Estimates, from a fitted model

Importantly, the ML-estimated maximum zone-centre phonon frequency of KGeO is 635 cm⁻¹.